ML estimates for materials that may not exist (not first-principles results)

- Ir(001) coating on MgTiO₃(101̄4): ML-r²SCAN+rVV10 (remark: this method failed a lab check) reversible work per unit area to separate the interface into two free surfaces 1.4 J m-2
- Fe(110) coating on B-terminated HfB₂(0001): ML-r²SCAN+rVV10 (remark: this method failed a lab check) reversible work per unit area to separate the interface into two free surfaces 5.5 J m-2
- Sb(0001) coating on CaMoO₄(112): ML-r²SCAN+rVV10 (remark: this method failed a lab check) reversible work per unit area to separate the interface into two free surfaces 0.3 J m-2
- Nb(110) on GeO2(0001) (quartz structure): ML-r²SCAN+rVV10 (remark: this method failed a lab check) reversible work per unit area to separate the interface into two free surfaces 3.1 J m-2
- TiN(001) coating on Mo₂C(101): ML-r²SCAN+rVV10 (remark: this method failed a lab check) reversible work per unit area to separate the interface into two free surfaces 3.0 J m-2
- Pt(001) coating on W₅Si₃(101): ML-r²SCAN+rVV10 (remark: this method failed a lab check) reversible work per unit area to separate the interface into two free surfaces 5.1 J m-2
- RuAl(110) on Nb2O5(110) (B-type pentoxide structure): ML-r²SCAN+rVV10 (remark: this method failed a lab check) reversible work per unit area to separate the interface into two free surfaces 1.3 J m-2
- Sc(0001) coating on B-terminated AlB₂(101̄4): ML-r²SCAN+rVV10 (remark: this method failed a lab check) reversible work per unit area to separate the interface into two free surfaces 3.9 J m-2
- Al(001) coating on Pt₂Si(100): ML-r²SCAN+rVV10 (remark: this method failed a lab check) reversible work per unit area to separate the interface into two free surfaces 3.2 J m-2
- Ta(110) on TaN(001) (rock salt structure): ML-r²SCAN+rVV10 (remark: this method failed a lab check) reversible work per unit area to separate the interface into two free surfaces 3.7 J m-2
- Ni(111) coating on SrMoO₃(110): ML-r²SCAN+rVV10 (remark: this method failed a lab check) reversible work per unit area to separate the interface into two free surfaces 2.1 J m-2
- Mg(0001) coating on HfC(110): ML-r²SCAN+rVV10 (remark: this method failed a lab check) reversible work per unit area to separate the interface into two free surfaces 3.1 J m-2